Machine-learning estimates, not calculations

surrogate HSE06 hybrid DFT run on wurtzite ZnO, As–Cu complex (As_Zn–Cu_Zn) finished: Eb (As_Zn[+] + Cu_Zn[0] → (As_Zn-Cu_Zn)[+], isolated defects minus complex) = 0.35 eV
ML-estimated HSE06 hybrid DFT run on 2H-MoS₂, Be–Ni complex (Be_Mo–Niᵢ) finished: Eb (Be_Mo[2-] + Niᵢ[+] → (Be_Mo-Niᵢ)[-], isolated defects minus complex) = 1.56 eV
surrogate HSE06 hybrid DFT run on sphalerite-type CdTe, F–N complex (F_Te–Nᵢ) finished: Eb (Fermi energy at mid-gap, isolated defects minus complex) = 1.27 eV
ML-predicted HSE06 hybrid DFT run on beta-Ga₂O₃ (space group C2/m), Ag–Mo complex (Ag_Ga–Mo_Ga) finished: Eb (neutral pair from neutral constituents, isolated defects minus complex) = 3.48 eV
surrogate HSE06 hybrid DFT run on monoclinic HfO2 (space group P21/c), I on O's site next to interstitial Na finished: Eb (I_O[7+] + Naᵢ[+] → (I_O-Naᵢ)[8+], isolated defects minus complex) = -1.1 eV
ML-HSE06 hybrid DFT run on wurtzite AlN (space group P63mc), Ca on Al's site next to interstitial Cl finished: Eb (Ca_Al[+] + Clᵢ[+] → (Ca_Al-Clᵢ)[2+], isolated defects minus complex) = 0.38 eV
ML-HSE06 hybrid DFT run on alpha-Al₂O₃, Nb–P complex (Nb_Al–P_O) finished: Eb (Nb_Al[-] + P_O[-] → (Nb_Al-P_O)[2-], isolated defects minus complex) = 0.39 eV
estimated HSE06 hybrid DFT run on wurtzite GaN (space group P6₃mc), B–W complex (B_Ga–W_Ga) finished: Eb (neutral pair from neutral constituents, isolated defects minus complex) = 0.27 eV
ML-predicted HSE06 hybrid DFT run on zinc-blende BN, Ca–Si complex (Ca_B–Si_N) finished: Eb (Ca_B[+] + Si_N[+] → (Ca_B-Si_N)[2+], isolated defects minus complex) = 4.46 eV
surrogate HSE06 hybrid DFT run on hafnon (HfSiO₄), Re–Zr complex (Re_Si–Zr_Si) finished: Eb (Re_Si[+] + Zr_Si[0] → (Re_Si-Zr_Si)[+], isolated defects minus complex) = 0.19 eV
surrogate HSE06 hybrid DFT run on α-quartz SiO₂ (space group P3₂21), Na–Na complex (Naᵢ–Naᵢ) finished: Eb (Naᵢ[-] + Naᵢ[+] → (Naᵢ-Naᵢ)[0], isolated defects minus complex) = 2.23 eV
ML-estimated HSE06 hybrid DFT run on monoclinic ZrO2 (space group P21/c), N on O's site next to O on Zr's site finished: Eb (neutral pair from neutral constituents, isolated defects minus complex) = 1.62 eV
estimated HSE06 hybrid DFT run on β-Si3N4 (space group P63/m), As on Si's site next to P on Si's site finished: Eb (Fermi energy at the conduction band edge, isolated defects minus complex) = -1.52 eV
surrogate HSE06 hybrid DFT run on 4H-SiC (space group P63mc), B on C's site next to F on Si's site finished: Eb (B_C[-] + F_Si[+] → (B_C-F_Si)[0], isolated defects minus complex) = 2.39 eV
ML-predicted HSE06 hybrid DFT run on cubic diamond (C), Al–Cl complex (Al_C–Clᵢ) finished: Eb (Fermi energy at the conduction band edge, isolated defects minus complex) = 0.34 eV
ML-estimated HSE06 hybrid DFT run on cubic GaAs, Ge–Mn complex (Ge_Ga–Mnᵢ) finished: Eb (neutral pair from neutral constituents, isolated defects minus complex) = 0.14 eV
surrogate HSE06 hybrid DFT run on hexagonal La₂O₃, W–O complex (W_La–Oᵢ) finished: Eb (Fermi energy at mid-gap, isolated defects minus complex) = 1.56 eV
surrogate HSE06 hybrid DFT run on diamond cubic Si (space group Fd-3m), Sn–Fe complex (Sn_Si–Feᵢ) finished: Eb (Sn_Si[0] + Feᵢ[0] → (Sn_Si-Feᵢ)[0], isolated defects minus complex) = -0.01 eV
ML-estimated HSE06 hybrid DFT run on diamond-cubic Ge, Te–C complex (Te_Ge–Cᵢ) finished: Eb (Te_Ge[2+] + Cᵢ[-] + e⁻ → (Te_Ge-Cᵢ)[0], isolated defects minus complex) = 1.21 eV
ML-HSE06 hybrid DFT run on rutile (TiO₂), Mg–Te complex (Mg_Ti–Te_O) finished: Eb (Mg_Ti[2-] + Te_O[4+] → (Mg_Ti-Te_O)[2+], isolated defects minus complex) = 1 eV
ML-predicted HSE06 hybrid DFT run on ordered Hf₀.₅Zr₀.₅O₂ (space group Pc), Te–Ti complex (Te_O–Ti_Hf), alloy in an ordered configuration finished: Eb (neutral pair from neutral constituents, isolated defects minus complex) = 0.98 eV
ML-HSE06 hybrid DFT run on α-quartz GeO₂ (space group P3₁21), Ga–Te complex (Ga_Ge–Te_O) finished: Eb (Ga_Ge[-] + Te_O[+] → (Ga_Ge-Te_O)[0], isolated defects minus complex) = 1.8 eV